Estimates for ideal, clean interfaces

According to surrogate r²SCAN+rVV10, Ti (0001)/Ta-terminated TaN (10−12) (tungsten carbide type) (remark: this method has passed no lab check, and failed one on pairs that react) has a W$_{sep}$ of 4.2 J m-2.
According to surrogate r²SCAN+rVV10, Ibam Ba2ZnBi2(010) on Fm-3m Rb2PtCl6(100) has a W$_{sep}$ of 0.4 J m-2.
According to surrogate r²SCAN+rVV10, Fm-3m Fe$_{3}$Al (110) deposited on P4/nmm NdSF (001) (remark: this method failed a lab check: work of separation) has a W$_{sep}$ of 1.7 J m-2.
At the surrogate r²SCAN+rVV10 level, Pm-3m TmMg(100) on Pm-3m TmTl(111) shows a W$_{sep}$ of 2.2 J m-2.
According to surrogate r²SCAN+rVV10, Cmcm CaSO$_{4}$ (010) deposited on R-3m B (01-12) has a W$_{sep}$ of 0.9 J m-2.
According to surrogate r²SCAN+rVV10, P6$_{3}$/mmc Ru (10-10) deposited on P6/mmm TiB$_{2}$ (10-12) has a W$_{sep}$ of 4.9 J m-2.
At the surrogate r²SCAN+rVV10 level, P6$_{3}$/mmc Ti (10-11) deposited on Pm-3m LuMg (111) shows a W$_{sep}$ of 2.8 J m-2.
According to surrogate r²SCAN+rVV10, Fm-3m Ni (100) deposited on Pnma MoO$_{3}$ (100) (remark: this method failed a lab check: work of separation) has a W$_{sep}$ of 1.6 J m-2.
According to surrogate r²SCAN+rVV10, P6$_{3}$/mmc Tb (0001) deposited on Fm-3m Al (100) has a W$_{sep}$ of 2.7 J m-2.
According to surrogate r²SCAN+rVV10, Pm-3m Ti$_{3}$AlC (100) deposited on R-3m CaCN$_{2}$ (01-12) (remark: this method failed a lab check: work of separation) has a W$_{sep}$ of 1 J m-2.
According to surrogate r²SCAN+rVV10, Fm-3m ZrC(100) on Cmcm NiB(010) has a W$_{sep}$ of 2.5 J m-2.
According to surrogate r²SCAN+rVV10, Fm-3m BaO(100) on Fdd2 PtF4(010) has a W$_{sep}$ of 1.5 J m-2.
At the surrogate r²SCAN+rVV10 level, Immm V3B4(112) on P-3m1 MgO2H2(0001) (remark: this method failed a lab check: work of separation) shows a W$_{sep}$ of 0.5 J m-2.
According to surrogate r²SCAN+rVV10, Fm-3m ScB$_{12}$ (110) deposited on P6$_{3}$/mcm Ti$_{5}$Si$_{3}$ (10-10) has a W$_{sep}$ of 5.4 J m-2.
According to surrogate r²SCAN+rVV10, Pnma NaMgF3(101) on Cmce Bi2TeO6(010) has a W$_{sep}$ of 1.4 J m-2.
According to surrogate r²SCAN+rVV10, P-3m1 TiTe2(0001) on R-3m LaSb5O12(10-14) (remark: this method failed a lab check: work of separation) has a W$_{sep}$ of 0.2 J m-2.
At the surrogate r²SCAN+rVV10 level, Fd-3m Ti$_{2}$C (110) deposited on Fm-3m ScSb (100) shows a W$_{sep}$ of 2.1 J m-2.
According to surrogate r²SCAN+rVV10, P4$_{3}$2$_{1}$2 SiO$_{2}$ (001) deposited on Fm-3m MgS (100) has a W$_{sep}$ of 1.6 J m-2.
At the surrogate r²SCAN+rVV10 level, Fd-3m LaNi$_{2}$ (100) deposited on R-3 Pd$_{20}$Te$_{7}$ (11-20) shows a W$_{sep}$ of 2.8 J m-2.
At the surrogate r²SCAN+rVV10 level, Fd-3m YRh2(110) on Fm-3m K2S(110) (remark: this method failed a lab check: work of separation) shows a W$_{sep}$ of 1.3 J m-2.
According to surrogate r²SCAN+rVV10, I4/mmm Ba$_{2}$ZnN$_{2}$ (101) deposited on R-3m KLaTe$_{2}$ (0001) has a W$_{sep}$ of 0.7 J m-2.
At the surrogate r²SCAN+rVV10 level, Pnma Ni$_{2}$Si (100) deposited on I222 Ag$_{2}$BaSnS$_{4}$ (001) (remark: this method failed a lab check: work of separation) shows a W$_{sep}$ of 1.8 J m-2.
According to surrogate r²SCAN+rVV10, P-62m SrAs (10-10) deposited on Fd-3m ZnRh$_{2}$O$_{4}$ (110) has a W$_{sep}$ of 3.4 J m-2.
At the surrogate r²SCAN+rVV10 level, Pnma Ni$_{3}$B (010) deposited on Fm-3m Co (100) shows a W$_{sep}$ of 4.9 J m-2.
According to surrogate r²SCAN+rVV10, Fm-3m NbN (100) deposited on C2/c Li$_{3}$TaO$_{4}$ (001) (remark: this method failed a lab check: work of separation) has a W$_{sep}$ of 2.4 J m-2.
According to surrogate r²SCAN+rVV10, Pm-3m TiRe (111) deposited on C2/m AlNbO$_{4}$ (110) (remark: this method failed a lab check: work of separation) has a W$_{sep}$ of 2.3 J m-2.
According to surrogate r²SCAN+rVV10, Pm-3m TaIr3(100) on Pm-3m ScPt(110) has a W$_{sep}$ of 4.2 J m-2.
At the surrogate r²SCAN+rVV10 level, P63/mmc Ru(10-10) on I4/mcm CoSn2(110) shows a W$_{sep}$ of 3.9 J m-2.
At the surrogate r²SCAN+rVV10 level, Cmc2$_{1}$ Rb$_{2}$Se$_{3}$ (110) deposited on P-3m1 CaMg$_{2}$Sb$_{2}$ (0001) shows a W$_{sep}$ of 0.4 J m-2.
According to surrogate r²SCAN+rVV10, Fm-3m NaBr (100) deposited on I4/mmm Ba$_{4}$Sb$_{2}$O (001) has a W$_{sep}$ of 0.3 J m-2.
According to surrogate r²SCAN+rVV10, P4/mmm MnGa (001) deposited on P6$_{3}$/mmc Tl (10-10) has a W$_{sep}$ of 1.9 J m-2.
According to surrogate r²SCAN+rVV10, Fm-3m Ni (111) deposited on Cmcm BaPdS$_{2}$ (110) (remark: this method failed a lab check: work of separation) has a W$_{sep}$ of 1.7 J m-2.